| Crystal | Symmetry | System | Theory | Remark | Result |
|---|---|---|---|---|---|
| HfO₂ covered by largely disordered LuPt | - | - | ML-r2SCAN meta-GGA | a learned potential made the glass; this method failed a lab check | effective workfunction Φ_eff 3.5 eV |
| AlBe on amorphous HfO2 | - | - | ML-r2SCAN meta-GGA | a learned potential made the glass | W_sep (unrelaxed) 2.6 J/m2 |
| CdSe | F-43m, #216 | H at an interstitial site (Hᵢ), in the growth that favours it most | ML-r2SCAN with HSE06 band edges | further charges may be stable | energy of defect formation with the Fermi level at the gap centre 1.3 eV |
| Ta2Mo3Se3Br4O14 | P1 | - | ML-HSE06+D3 | - | predicted energy band gap 1.8 eV |
| amorphous SiSe (atomic ratio Si:Se = 73:27) | - | - | an ML model of a learned potential | - | mass density ρm 3.5 g/cm³ |
| WCrSe₃O₉ | P2₁2₁2₁, #19 | - | ML-HSE06 hybrid DFT | - | predicted energy band gap 2.9 eV |
| amorphous La67Ti26Y7 oxide | - | - | ML-r2SCAN with HSE06's shift | a learned potential made the glass; this method failed a lab check | predicted E_Tauc 4.7 eV |
| CoPbLiO₄ | Imma, #74 | (1 2 1) slab | ML-r2SCAN meta-GGA | - | ionization potential (IP) 5.5 eV |
| PdZn–4H-SiC(000-1) interface | - | - | ML-r2SCAN with HSE06 band edges | this method failed a lab check | φBn 1.3 eV |
| amorphous B–Y–Mg–Ti–O (22.1 at.% B, 11.6 at.% Y, 3.6 at.% Mg, 2.8 at.% Ti and 59.8 at.% O) | - | - | ML-r2SCAN meta-GGA | a learned potential made the glass | static dielectric constant 10 |
| Sr7W(BO3)6 | R-3 | - | ML-r2SCAN meta-GGA | - | bulk elastic modulus 75 GPa |
| AlAs0.75P0.25/Al0.1875Ga0.8125As0.375P0.625 on GaAs(001) | - | - | ML-HSE06 with spin–orbit coupling | this method failed a lab check | valence band offset ΔEv (positive if lower in the second layer) -0.4 eV |
| HfO₂ covered by crystalline IrTc, with 4.5 interfacial O atoms per nm² | - | - | ML-r2SCAN meta-GGA | a learned potential made the glass; this method failed a lab check | effective workfunction Φ_eff 5.1 eV |
| In₂Al₃Nb₂La₄Te | P6₃/mmc, #194 | - | ML-r2SCAN meta-GGA | - | ωp 1.9 eV |
| Sc₂O | P4/nmm, #129 | - | ML-r2SCAN meta-GGA | - | predicted energy band gap 0.0 eV |
| MgAg₂SiSe₃S | Cm, #8 | Br on the Se site (BrSe), in the growth that favours it most | ML-r2SCAN with HSE06 band edges | further charges may be stable | energy of defect formation with the Fermi level at the gap centre 1.0 eV |
| Sr2GaSiP | P21/m | Al on Si's site, in the growth that favours it most | ML-r2SCAN+rVV10 with HSE06 band edges | further charges may be stable | energy of defect formation with the Fermi level at the gap centre 1.2 eV |
| HfO₂ covered by Mn₃Ti | - | - | ML-r2SCAN meta-GGA | a learned potential made the glass | W_sep (unrelaxed) 3.5 J/m2 |
| Zr₈Sb₈H₃F | R3, #146 | (0001) slab | ML-r2SCAN meta-GGA | - | workfunction 4.0 eV |
| CoTaB glass (atomic ratio Co:Ta:B = 71:16:13) | - | - | ML-r2SCAN meta-GGA | a learned potential made the glass; the modulus is about 15% above a fully relaxed glass's | modulus of elasticity in tension 179 GPa |
| amorphous S89Al6Ga5 oxide | - | - | ML-r2SCAN+rVV10 | a learned potential made the glass | material density 2.9 g/cm³ |
| InCa₂N₂F | Pnma, #62 | (0 0 1) slab, from the bulk band edges | ML-HSE06 hybrid DFT | - | ionization potential (IP) 4.5 eV |
| GaPSb (Sb fraction 0.6875)/SiGe (Ge fraction 0.6875) heterostructure, strained to GaAs (001) | - | - | ML-HSE06 with spin–orbit coupling | this method failed a lab check | valence band offset ΔEv (positive if lower in the second layer) 0.4 eV |
| TaScO₄ | P2/c, #13 | Mn on the Ta site (MnTa) | ML-r2SCAN with HSE06 band edges | further charges may be stable | (+1/0) CTL above the VBM 1.1 eV |